Estimates for ideal, clean interfaces

tetragonal W₅Si₃(100)/cubic V₃Sb(100) interface; estimated r2SCAN+rVV10; ideal work of separation: 3.67 J m-2
fcc Cu(110)/InSe(0001) (P6₃/mmc) interface; estimated r2SCAN+rVV10 (remark: this method failed a lab check: work of separation); ideal work of separation: 0.92 J m-2
cubic Fe(100)/β-PbF₂(110) interface; estimated r2SCAN+rVV10 (remark: this method failed a lab check: work of separation); ideal work of separation: 1.14 J m-2
orthorhombic Cu₂SnTe₃(010)/orthorhombic Ir₂Si(010) interface; estimated r2SCAN+rVV10; ideal work of separation: 1.8 J m-2
hexagonal Co(10-11)/rhombohedral Bi(01-12) interface; estimated r2SCAN+rVV10; ideal work of separation: 2.35 J m-2
cubic LaSn₃(110)/orthorhombic Sb₂S₃(100) interface; estimated r2SCAN+rVV10 (remark: this method failed a lab check: work of separation); ideal work of separation: 0.76 J m-2
cubic ScB₁₂(110)/tetragonal ZnP₂(001) interface; estimated r2SCAN+rVV10 (remark: this method failed a lab check: work of separation); ideal work of separation: 1.93 J m-2
tetragonal Hf₃Ge(100)/B2 TbMg(100) interface; estimated r2SCAN+rVV10; ideal work of separation: 2.96 J m-2